formula; space group; functional; luminous transmittance of a 10 nm thick film [%]
AuVMoMn; P4mm, no. 99; ML-r2SCAN; 15